Estimated by a model fitted to DFT

## sapphire (Al2O3), lanthanum–chlorine complex (La_Al–Cl_i)
ML-predicted hybrid DFT (HSE06) results
association energy (La_Al (q = +1) + Cl_i (q = +2) ⇌ (La_Al–Cl_i) (q = +3), positive means attraction): 0.19 eV

## tungstenite (WS2) in P63/mmc, no. 194, fluorine–indium complex (F_S–In_W)
estimated hybrid DFT (HSE06) results
association energy (neutral defects, positive means attraction): 2.04 eV

## wurtzite GaN in P63mc, no. 186, nickel–phosphorus complex (Ni_Ga–P_Ga)
ML-predicted hybrid DFT (HSE06) results
association energy (Ni_Ga (q = -1) + P_Ga (q = +2) ⇌ (Ni_Ga–P_Ga) (q = +1), positive means attraction): 0.98 eV

## zinc-blende InP in F-43m, Al on In's site next to I on P's site
surrogate hybrid DFT (HSE06) results
association energy (Al_In (q = 0) + I_P (q = +2) ⇌ (Al_In–I_P) (q = +2), positive means attraction): 0.05 eV

## zinc-blende Si0.5Ge0.5, gold–antimony complex (Au_Si–Sb_Ge), atomically ordered alloy
ML-predicted hybrid DFT (HSE06) results
association energy (Au_Si (q = 0) + Sb_Ge (q = +1) ⇌ (Au_Si–Sb_Ge) (q = +1), positive means attraction): 0.29 eV

## rhombohedral LaAlO3 in R-3c, Cu on Al's site next to Si on Al's site
ML-hybrid DFT (HSE06) results
association energy (Cu_Al (q = -1) + Si_Al (q = +1) ⇌ (Cu_Al–Si_Al) (q = 0), positive means attraction): 0.33 eV

## α-quartz SiO2 in P3221, no. 154, vacancy–sodium complex (V_O–Na_i)
surrogate hybrid DFT (HSE06) results
association energy (V_O (q = 0) + Na_i (q = -1) ⇌ (V_O–Na_i) (q = -1), positive means attraction): 0.97 eV

## antiferrodistortive SrTiO3, barium–calcium complex (Ba_Ti–Ca_Ti)
ML-hybrid DFT (HSE06) results
association energy (Ba_Ti (q = 0) + Ca_Ti (q = -2) ⇌ (Ba_Ti–Ca_Ti) (q = -2), positive means attraction): 0.27 eV

## ZB GaAs, fluorine–oxygen complex (F_i–O_i)
ML-hybrid DFT (HSE06) results
association energy (Fermi level at the conduction band minimum, positive means attraction): 0.39 eV

## ordered Hf0.5Zr0.5O2 in Pc, no. 7, aluminum–beryllium complex (Al_Zr–Be_Hf), atomically ordered alloy
estimated hybrid DFT (HSE06) results
association energy (Al_Zr (q = 0) + Be_Hf (q = +1) ⇌ (Al_Zr–Be_Hf) (q = +1), positive means attraction): 1.24 eV

## wurtzite AlN in P63mc, Ge on Al's site next to Te on N's site
estimated hybrid DFT (HSE06) results
association energy (Ge_Al (q = -1) + Te_N (q = +1) ⇌ (Ge_Al–Te_N) (q = 0), positive means attraction): 1.6 eV

## HfSiO4 in I41/amd, no. 141, germanium–niobium complex (Ge_Hf–Nb_Hf)
ML-predicted hybrid DFT (HSE06) results
association energy (Ge_Hf (q = 0) + Nb_Hf (q = +1) ⇌ (Ge_Hf–Nb_Hf) (q = +1), positive means attraction): 0.07 eV

## cuprite Cu2O, silver–scandium complex (Ag_Cu–Sc_Cu)
estimated hybrid DFT (HSE06) results
association energy (Ag_Cu (q = 0) + Sc_Cu (q = +1) ⇌ (Ag_Cu–Sc_Cu) (q = +1), positive means attraction): 0.22 eV

## diamond-cubic Ge, antimony–manganese complex (Sb_Ge–Mn_i)
ML-hybrid DFT (HSE06) results
association energy (Fermi level at the conduction band minimum, positive means attraction): 0.16 eV

## beta-Ga2O3, silver–sulfur complex (Ag_Ga–S_O)
surrogate hybrid DFT (HSE06) results
association energy (Ag_Ga (q = 0) + S_O (q = 0) ⇌ (Ag_Ga–S_O) (q = 0), positive means attraction): 2.01 eV

## anatase TiO2, calcium–carbon complex (Ca_Ti–C_i)
ML-estimated hybrid DFT (HSE06) results
association energy (neutral defects, positive means attraction): 5.16 eV